Estimated by a model fitted to DFT

Task: estimate the surrogate HSE06 result for F on O's site next to interstitial Cu in monoclinic HfO2 (P21/c).
Answer: binding energy of the complex (F_{O}^+ + Cu_{i}^+ -> (F_{O}-Cu_{i})^2+, energy cost of separating the pair) -0.09 eV

Task: estimate the surrogate HSE06 result for Al on C's site next to Al on C's site in 4H-SiC (P63mc) (remark: shallow levels aren't counted).
Answer: acceptor level (−/0) above Ev 1.83 eV